Values estimated by a neural network.

(111̄) SrBTe₃ surface [P2₁/c] by ML-r2SCAN+rVV10 → surface energy σ 0.3 J m-2